# Approximate values from a learned model

We ran ML-r2SCAN on Zn<sub>3</sub>Ni<sub>8</sub>Pt<sub>4</sub>Rh intermetallic [No. 20] and found that its 400–700 nm absorption cross section per volume of a sphere in water in the small-particle limit is 14.7 μm²/μm³.
When Y<sub>6</sub>Bi<sub>3</sub>AsSe<sub>2</sub> [No. 12] is calculated with ML-r2SCAN+rVV10, the 400–700 nm absorption cross section per volume of a sphere in water in the small-particle limit is 11.8 μm²/μm³.